Estimated by a model fitted to DFT

surrogate HSE06 predicts that the 1NN complex of Be substituting for Hf with Ba on the Hf sublattice in monoclinic HfO2 has a binding energy (positive if they attract) (between neutral defects) of 2.59 eV.